Calculated results with some random noise added

According to approximate HSE06, a nearest-neighbor pair of interstitial F and As on the Si site in α-quartz SiO2 (remark: the host may rearrange around As_Si–F_i(-2)) has a E(0/-2) − E_VBM of 5.66 eV.

At the approximate HSE06 level, S on O's site next to interstitial N in monoclinic HfO2 (remark: S_O–N_i(+8) may not be converged; S_O–N_i can rearrange into a lower defect; S_O(+8) may not be converged; N_i can rearrange into a lower defect; a level of S_O–N_i may be missing) shows a binding energy (Fermi level at the host's own trapped hole's level) of -3.22 eV.